About these data: all values are estimated by a machine-learned model of the named method and are neither calculated nor measured. Some random noise has been added.

Note on Bi(0001) on Al₂O₃(0001) (corundum structure) with chlorine at 2.29 monolayer coverage between them (remark: this method failed a lab check: a work of adhesion's change between two substrates): interfacial work of separation (both surfaces relaxed, impurity retained by the one that binds it more strongly) with surrogate r2SCAN+rVV10 is 0.9 J/m².
When W(110) bonded to Ti₂N(111) (anti-rutile structure) with 1.4e15 hydrogen atoms per square centimetre in between (remark: not checked against measurements) is treated with surrogate r2SCAN, the relaxed film-substrate work of separation is 2.3 J/m².
Surrogate r2SCAN+rVV10 predicts the work of separation (relaxed, with the impurity staying on whichever surface gives the lower energy) for an overlayer of Cu(111) on In₂O₃(011̄2) (corundum structure) with an amount of chlorine equivalent to 0.14 ML at the buried interface (remark: this method failed a lab check: a work of adhesion's change between two substrates) to be 0.6 J/m².
For the Ru(0001)/B-ended ZrB₂(0001) (aluminium diboride structure) junction incorporating 7.7 atoms of titanium per square nanometre (remark: not checked against measurements), we find the surrogate r2SCAN relaxed work of separation (impurity left on the energetically preferred surface) to be 3.74 J/m².
As for Cr(110) on VN(110) (rock salt structure) with carbon at 5.6 atoms per nm² between them (remark: this method has passed no lab check, and failed one on pairs that react), the film-substrate work of separation (including relaxation, with the impurity remaining on the surface where it is more stable) with surrogate r2SCAN+rVV10 comes out at about 3.0 J/m².
